Throughout this document, values are a machine-learned model's estimates of what the named functional would produce, not calculations or measurements. Some random noise has been added.

Q: What is the surrogate r2SCAN interface segregation energy (lowest-energy interface site minus semiconductor bulk site) for P occupying one Si site placed at the IrO2 (rutile type)-on-Si(110) interface (remark: an idealized interface)? A: about -0.87 eV.
With the surrogate r2SCAN functional, the interface segregation energy for a single Nb interstitial placed at the Re (hcp)-on-Si(110) interface (remark: an idealized interface) works out to about -2.5 eV.
In the case of a single Zn atom replacing Si at the NiB/Si(110) interface (remark: an idealized interface), the minimum segregation energy (interface minus semiconductor interior, at the most favourable site) from surrogate r2SCAN is -1.7 eV.
Entry for P occupying one Si site at the buried interface of Ir2Si (Co2Si type)-covered Si(110) (remark: an idealized interface): surrogate r2SCAN minimum segregation energy (interface minus semiconductor interior, at the most favourable site) = -0.9 eV.
System: one Zn atom in place of a host Si atom placed at the TiSi2-on-SiGe(110) interface (remark: an idealized interface); functional: surrogate r2SCAN; dopant segregation energy (positive if the dopant prefers the semiconductor interior to every interface site): -0.6 eV.
At the surrogate r2SCAN level, the segregation energy per atom (most stable interface position minus a position inside the semiconductor) for the Al interstitial at the interface of Si(110) with an overlayer of YZn3 (remark: an idealized interface) is -2.06 eV.
Surrogate r2SCAN predicts the dopant segregation energy for an interface between ErSi (CrB type) and Ge(001) containing Sb at a site normally held by Ge (remark: an idealized interface) to be -1.4 eV.
For reference, the surrogate r2SCAN dopant segregation energy for Fe at an interstitial site at an interface site in the Ir/Si(001) stack (remark: an idealized interface) is about -2.5 eV.
